# Properties predicted by machine learning for possibly hypothetical materials (not first-principles results)

With ML-HSE06, we obtain for P on Cr's site in Sc24CrSe23S24 (space group P1) (remark: further charges may be stable) a transition level ε(0/−) measured from the VBM of 1.20 eV.
Calculations on a Li substitutional on Sr in SrAl$_{2}$Sb$_{2}$O$_{7}$ (space group R32) with ML-HSE06 (remark: further charges may be stable) yield a transition level ε(0/−) measured from the VBM of 0.68 eV.
Calculations on Mg on La's site in La4Al2O9 (space group P21/c) with ML-r2SCAN with HSE06 band edges (remark: further charges may be stable) yield a transition level ε(0/−) measured from the VBM of 1.41 eV.
With ML-HSE06, we obtain for antisite Ga on the Mg sublattice in MgScGaO$_{4}$ (space group P4$_{1}$22) (remark: further charges may be stable) a transition level ε(0/−) measured from the VBM of 5.26 eV.
Calculations on antisite Cs on the S sublattice in Cs$_{2}$PbS$_{3}$ (space group P2$_{1}$/m) with ML-DD-RSH-CAM (remark: further charges may be stable) yield a transition level ε(0/−) measured from the VBM of 2.28 eV.
Calculations on Ba on Se's site in In3NbSe2S2 (space group Cmm2) with ML-r2SCAN with HSE06 band edges (remark: further charges may be stable) yield a transition level ε(0/−) measured from the VBM of 1.05 eV.
With ML-r2SCAN with HSE06 band edges, we obtain for a W substitutional on Ta in AcTaO$_{4}$ (space group C2/c) (remark: further charges may be stable) a transition level ε(0/−) measured from the VBM of 4.79 eV.
Calculations on a C substitutional on As in Cd$_{2}$Si$_{2}$As$_{3}$P (space group C2) with ML-HSE06 (remark: further charges may be stable) yield a transition level ε(0/−) measured from the VBM of 0.01 eV.
With ML-r2SCAN+rVV10 with HSE06 band edges, we obtain for a N substitutional on Se in YPSe$_{3}$S (space group P$\bar{1}$) (remark: further charges may be stable) a transition level ε(0/−) measured from the VBM of 0.75 eV.
With ML-HSE06, we obtain for an O vacancy defect in Ba$_{2}$LaHO$_{3}$ (space group P4/nmm) (remark: further charges may be stable) a transition level ε(0/−) measured from the VBM of 4.09 eV.
With ML-r2SCAN with HSE06 band edges, we obtain for a Li substitutional on Mg in MgCl$_{2}$F$_{8}$ (space group P2$_{1}$/c) (remark: further charges may be stable) a transition level ε(0/−) measured from the VBM of 2.03 eV.
Calculations on a Bi vacancy defect in BiAuS$_{2}$ (space group P1) with ML-HSE06 (remark: further charges may be stable) yield a transition level ε(0/−) measured from the VBM of 0.32 eV.
Calculations on a Sm substitutional on Ge in GeSi$_{7}$ (space group P$\bar{4}$3m) with ML-HSE06 (remark: further charges may be stable; 4f levels left out) yield a transition level ε(0/−) measured from the VBM of 0.29 eV.
Calculations on a Rh substitutional on Mo in Al$_{2}$Mo$_{3}$O$_{12}$ (space group Pbcn) with ML-r2SCAN with HSE06 band edges (remark: further charges may be stable) yield a transition level ε(0/−) measured from the VBM of 2.85 eV.
Calculations on Mn on In's site in ZrAuIn (space group F-43m) with ML-r2SCAN with HSE06 band edges (remark: further charges may be stable) yield a transition level ε(0/−) measured from the VBM of 0.36 eV.
With ML-r2SCAN with HSE06 band edges, we obtain for Tl on Pb's site in PbZrO3 (space group Pbam) (remark: further charges may be stable) a transition level ε(0/−) measured from the VBM of 0.81 eV.
With ML-HSE06, we obtain for a Zn substitutional on B in MgB$_{2}$SnAs$_{4}$ (space group I$\bar{4}$2m) (remark: further charges may be stable) a transition level ε(0/−) measured from the VBM of 0.04 eV.
With ML-r2SCAN with HSE06 band edges, we obtain for an Ag substitutional on Sr in Sr(SCN)$_{2}$ (space group C2/c) (remark: further charges may be stable) a transition level ε(0/−) measured from the VBM of 1.57 eV.
Calculations on a Nb substitutional on Ti in monoclinic Ba$_{2}$TiO$_{4}$ with ML-DD-RSH-CAM (remark: further charges may be stable) yield a transition level ε(0/−) measured from the VBM of 6.00 eV.
Calculations on Te on I's site in HfI2 (space group P21/m) with ML-HSE06 (remark: further charges may be stable) yield a transition level ε(0/−) measured from the VBM of 0.52 eV.
With ML-r2SCAN with HSE06 band edges, we obtain for a Sn substitutional on Bi in Bi$_{2}$O$_{3}$ (space group Pccn) (remark: further charges may be stable) a transition level ε(0/−) measured from the VBM of 1.76 eV.
Calculations on a Se vacancy defect in AgVSe$_{2}$ (space group Pbcm) with ML-r2SCAN+rVV10 with HSE06 band edges (remark: further charges may be stable) yield a transition level ε(0/−) measured from the VBM of 0.80 eV.
With ML-HSE06, we obtain for Mg on Se's site in MgBe2Se3 (space group Fdd2) (remark: further charges may be stable) a transition level ε(0/−) measured from the VBM of 3.11 eV.
Calculations on a F substitutional on O in Li$_{2}$ScIO$_{6}$ (space group R3) with ML-r2SCAN with HSE06 band edges (remark: further charges may be stable) yield a transition level ε(0/−) measured from the VBM of 3.21 eV.
With ML-DD-RSH-CAM, we obtain for a N substitutional on Te in Cs$_{6}$Mg$_{3}$Si$_{5}$Te$_{6}$Se$_{9}$ (space group R3m) (remark: further charges may be stable) a transition level ε(0/−) measured from the VBM of 1.17 eV.
With ML-DD-RSH-CAM, we obtain for a S substitutional on Cl in Mg$_{2}$BrCl$_{3}$ (space group R$\bar{3}$m) (remark: further charges may be stable) a transition level ε(0/−) measured from the VBM of 3.71 eV.
With ML-HSE06, we obtain for a Ga substitutional on C in Cs$_{2}$C$_{2}$ (space group P$\bar{6}$2m) (remark: further charges may be stable) a transition level ε(0/−) measured from the VBM of 2.72 eV.
Calculations on C on P's site in SrIn2P2 (space group P63/mmc) with ML-r2SCAN+rVV10 with HSE06 band edges (remark: further charges may be stable) yield a transition level ε(0/−) measured from the VBM of 0.00 eV.
With ML-HSE06, we obtain for a Co substitutional on Cl in ClF·HF (space group P2$_{1}$) (remark: further charges may be stable) a transition level ε(0/−) measured from the VBM of 3.35 eV.
With ML-r2SCAN with HSE06 band edges, we obtain for a Ti vacancy defect in MgTi$_{2}$O$_{5}$ (space group Cmcm) (remark: further charges may be stable) a transition level ε(0/−) measured from the VBM of 1.80 eV.
With ML-HSE06, we obtain for S on F's site in K2GeF6 (space group P-3m1) (remark: further charges may be stable) a transition level ε(0/−) measured from the VBM of 5.59 eV.
Calculations on antisite Se on the Si sublattice in Au$_{2}$SiSe$_{3}$ (space group Cc) with ML-r2SCAN+rVV10 with HSE06 band edges (remark: further charges may be stable) yield a transition level ε(0/−) measured from the VBM of 0.93 eV.